Machine-learning estimates, not calculations

Calculations on TaS₂(0001) [P6₃/mmc] on GdNbO₄(110) [C2/c] with estimated r2SCAN+rVV10 (remark: this method failed a lab check: work of separation) yield a separation work of 0.5 J m-2. With estimated r2SCAN+rVV10, we obtain for ScB₁₂(110) [Fm3̄m] on ZnS(100) [F4̄3m] (remark: this method failed a lab check: work of separation) a separation work of 1.71 J m-2. With estimated r2SCAN+rVV10, we obtain for YCu₅(0001) [P6/mmm] on V(100) [Im3̄m] a separation work of 3.5 J m-2. Calculations on BaAg₅(0001) [P6/mmm] on Li(111) [Im3̄m] with estimated r2SCAN+rVV10 yield a separation work of 1.65 J m-2. With estimated r2SCAN+rVV10, we obtain for Ag(100) [Fm3̄m] on ZnSnSb₂(100) [I4̄2d] (remark: this method failed a lab check: work of separation) a separation work of 1.05 J m-2. Calculations on Rh(100) [Fm3̄m] on Ba₃SnO(111) [Pm3̄m] with estimated r2SCAN+rVV10 yield a separation work of 2.85 J m-2. With estimated r2SCAN+rVV10, we obtain for the rock salt-structured KCl(110)/Ag(111) interface (remark: this method failed a lab check: a work of adhesion's change between two substrates) an ideal work of separation (W_sep) of 0.43 J m-2. Calculations on the anti-anatase-structured Mo₂N(101)/Cr(110) interface with estimated r2SCAN+rVV10 (remark: this method has passed no lab check, and failed one on pairs that react) yield an ideal work of separation (W_sep) of 4.6 J m-2. With estimated r2SCAN+rVV10, we obtain for ZrTe(101̄1) [P6̄m2] on Ti₃Ge(101) [I4̄] a separation work of 3 J m-2. With estimated r2SCAN+rVV10, we obtain for PaAs(100) [Fm3̄m] on Sr₂SnS₄(100) [Ama2] (remark: this method failed a lab check: work of separation) a separation work of 1.01 J m-2. With estimated r2SCAN+rVV10, we obtain for P-3m1 HfTe2(0001) on Fm-3m Ir(111) a separation work of 1.27 J m-2. Calculations on TiSe(101̄0) [P6₃/mmc] on InTaO₄(111̄) [P2/c] with estimated r2SCAN+rVV10 (remark: this method failed a lab check: work of separation) yield a separation work of 1.52 J m-2. With estimated r2SCAN+rVV10, we obtain for ScAlO₃(110) [Pnma] on MnF₂(101) [P4₂/mnm] a separation work of 1.32 J m-2. With estimated r2SCAN+rVV10, we obtain for Hf₂Te(001) [C2/m] on CoAl(110) [Pm3̄m] a separation work of 1.82 J m-2. Calculations on TaAs₂(101̄) [C2/m] on NdZn(111) [Pm3̄m] with estimated r2SCAN+rVV10 yield a separation work of 2.38 J m-2. Calculations on MoSi₂(110) [I4/mmm] on SrTiO₃(100) [Pm3̄m] with estimated r2SCAN+rVV10 (remark: this method failed a lab check: work of separation) yield a separation work of 1.36 J m-2.